Estimates, from a fitted model

# ML-estimated bandgap [eV]; ML-estimated Debye characteristic temperature [K]; ML-estimated thermal conductivity [W/(m K)]; ML-estimated bulk modulus [GPa]; ML-estimated melting point [kelvins]
CaGeN2: 3.71 515 13.4 130 1812
Si$_{0.9}$B$_{0.1}$: 0.88 618 19.8 100 1285
Ta$_5$I$_8$: 1.10 119 1.37 22 1110
NiSmSb: 0.17 301 2.80 90 1697
AuZnTlS$_2$: 2.05 158 0.80 37 1010
Ba$_{0.94}$Sr$_{0.06}$S: 3.74 242 3.20 47 2227
BGaIn2P4: 1.81 379 6.8 90 1265
GeSbBS$_4$ (P2$_1$): 2.29 231 1.57 21 828
Cu$_{1.68}$Ag$_{0.32}$ZnSnS$_4$: 1.48 295 2.40 68 1235
H$_3$Sm: 2.48 400 5.3 78 1346
ZnCu1.7Ag0.3SnSe4 (I-4): 0.98 238 2.21 58 1101
HgIO: 2.08 120 0.94 29 708
Y7Pb6CrO24: 2.32 369 1.79 140 1684
rhodium tribromide: 1.50 164 1.96 24 730
In$_{0.07}$Ga$_{1.93}$HgSe$_4$: 1.92 205 1.23 40 1161
Cd$_3$Na$_2$Si$_2$S$_8$: 3.21 246 1.14 35 1145